Neural-network predictions for real and hypothetical materials (not simulated directly).

ML-DFT (r2SCAN) run on cubic VCo (Pm-3m, cubic), (100)-oriented surface finished: directionally averaged tensile surface stress = 2.66 N/m
ML-r²SCAN+rVV10 run on Sn6Te7Se7 (P-1), (010) surface finished: directionally averaged tensile surface stress = 0.14 N/m
ML-r²SCAN+rVV10 run on orthorhombic P2H31C18N3O8 (Pbca, orthorhombic), (121)-oriented surface finished: directionally averaged tensile surface stress = 0.08 N/m
ML-r²SCAN+U run on orthorhombic MnPtO3 (Pbcn, orthorhombic), (010)-oriented surface finished: directionally averaged tensile surface stress = 0.77 N/m
ML-DFT (r2SCAN) run on orthorhombic Er2TiIr2Mg3 (Amm2, orthorhombic), (010)-oriented surface finished: directionally averaged tensile surface stress = 0.97 N/m
ML-r²SCAN+rVV10 run on cubic K2PtBr6 (Fm-3m, cubic), (331)-oriented surface finished: directionally averaged tensile surface stress = 0.05 N/m
ML-DFT (r2SCAN) run on monoclinic Mg13Ge14O (C2/m, monoclinic), (010)-oriented surface finished: directionally averaged tensile surface stress = 0.67 N/m
ML-DFT (r2SCAN) run on andalusite-type Al2GeO5, (101)-oriented surface finished: directionally averaged tensile surface stress = 0.29 N/m